| compound | functional | remark | work of separation W_sep [J/m^2] |
|---|---|---|---|
| Sb2Te(0001) (P-3m1) on a hafnium(0001) (P6_3/mmc) substrate | ML-r²SCAN+rVV10 | this method failed a lab check | 2.13 |
| Ca3PN(110) (Pm-3m) on an iridium triarsenide (110) (Im-3) substrate, fit 3 | ML-r²SCAN+rVV10 | this method failed a lab check | 1.82 |
| Fm-3m Cu(100) on I41/a BaAu2O4(100) | ML-r²SCAN+rVV10 | this method failed a lab check | 2.65 |
| P63mc CdS(10-10) on R-3 ZnPtF6(01-12) | ML-r²SCAN+rVV10 | this method failed a lab check | 0.44 |
| P42/ncm AuI(001) on P21/c MoO2(010) | ML-r²SCAN+rVV10 | this method failed a lab check | 0.22 |
| P42/mnm CoGa3(100) on P-3m1 SnSe2(0001) | ML-r²SCAN+rVV10 | this method failed a lab check | 1.20 |
| Ba3In2O6(001) (I4/mmm) on a zinc aluminate (100) (Fd-3m) substrate | ML-r²SCAN+rVV10 | this method failed a lab check | 1.87 |
| neodymium monoselenide (100) (Fm-3m) on a tungsten mononitride (10-10) (P-6m2) substrate | ML-r²SCAN+rVV10 | this method failed a lab check | 1.76 |
| PtSn2(111) (Fm-3m) on a lithium oxide (111) (Fm-3m) substrate, fit 2 | ML-r²SCAN+rVV10 | this method failed a lab check | 0.46 |
| pentavanadium trisilicide (100) (I4/mcm) on a SrCuAs(10-10) (P6_3/mmc) substrate | ML-r²SCAN+rVV10 | this method failed a lab check | 2.33 |
| tellurium(10-10) (P3_121) on an Ag2BaSnS4(001) (I222) substrate | ML-r²SCAN+rVV10 | this method failed a lab check | 0.28 |
| molybdenum disulfide (0001) (R3m) on a SrIn2P2(0001) (P6_3/mmc) substrate | ML-r²SCAN+rVV10 | this method failed a lab check | 0.70 |
| thorium oxysulfide (001) (P4/nmm) on a copper niobium sulfide (110) (P-43m) substrate | ML-r²SCAN+rVV10 | this method failed a lab check | 0.70 |
| dicalcium silicate (010) (Pnma) on a RbPrSe2(10-14) (R-3m) substrate | ML-r²SCAN+rVV10 | this method failed a lab check | 0.84 |
| Fm-3m Ag(111) on R-3m NaHF2(11-20) | ML-r²SCAN+rVV10 | this method failed a lab check | 0.31 |
| AuSn(0001) (P6_3/mmc) on an aluminum nitride (10-10) (P6_3mc) substrate, fit 3 | ML-r²SCAN+rVV10 | this method failed a lab check | 1.62 |
| iridium oxide (110) (P4_2/mnm) on an aluminum antimonide (110) (F-43m) substrate | ML-r²SCAN+rVV10 | this method failed a lab check | 2.50 |
| ZrRh3(110) (Pm-3m) on an YCuS2(100) (Pnma) substrate, fit 3 | ML-r²SCAN+rVV10 | this method failed a lab check | 2.19 |
| scandium monosilicide (010) (Cmcm) on a lutetium niobate (110) (C2/c) substrate | ML-r²SCAN+rVV10 | this method failed a lab check | 1.48 |
| lead selenide (111) (Fm-3m) on a vanadium monoboride (001) (Cmcm) substrate | ML-r²SCAN+rVV10 | this method failed a lab check | 1.81 |
| Pm-3m NdZn(110) on Pnma PbBr2(101) | ML-r²SCAN+rVV10 | this method failed a lab check | 1.26 |
| ScAl3N4(010) (Cm) [wurtzite (11-20)] on a Ba2BiSbO6(10-14) (R-3) substrate | ML-r²SCAN+rVV10 | this method failed a lab check | 1.87 |
| NdMg2(111) (Fd-3m) on a VTc(111) (Pm-3m) substrate | ML-r²SCAN+rVV10 | this method failed a lab check | 3.25 |
| titanium diantimonide (110) (I4/mcm) on a titanium aluminide (001) (P4/mmm) substrate | ML-r²SCAN+rVV10 | this method failed a lab check | 3.50 |